Predictions of a model fitted to DFT (not simulated directly):

Ga2Mg2O5 on 4H-SiC; ML-r2SCAN with hybrid band edges (remark: a learned potential made the glass; this method failed a lab check); conduction band offset (insulator relative to the semiconductor): -0.59 eV
Dy0.8Si0.2O1.6 on InGaSb2; ML-r2SCAN with hybrid band edges (remark: a learned potential made the glass; this method failed a lab check; 4f levels left out); conduction band offset (insulator relative to the semiconductor): 3.07 eV
amorphous Ta0.7Tb0.3O2.2 on SiGe; ML-r2SCAN with hybrid band edges (remark: a learned potential made the glass; this method failed a lab check; 4f levels left out); conduction band offset (insulator relative to the semiconductor): 1.35 eV
Y0.8Si0.2O1.37N0.15 on GaN; ML-r2SCAN with hybrid band edges (remark: a learned potential made the glass; this method failed a lab check); conduction band offset (insulator relative to the semiconductor): 1.82 eV